# Neural-network predictions for real and hypothetical materials (not first-principles results)

[ML-r²SCAN+U] BaYbAlMoO₆ in P4/mmm, temperature: 300 K: isotopically pure lattice thermal conductivity = 6.3 W/(m·K)
[ML-DFT-r2SCAN] Y₃WO₆Cl₃ in Amm2, temperature: 300 K: isotopically pure lattice thermal conductivity = 3.6 W/(m·K)